ML-r²SCAN+rVV10 predicts that the Mg3ZnSe4 (102) surface (space group I-42m, no. 121) has an ionization potential (IP) of 6.37 eV.
ML-r²SCAN+rVV10 predicts that the RbIrSe2 (11-20) surface (space group R-3m, no. 166) has an ionization potential (IP) of 3.59 eV.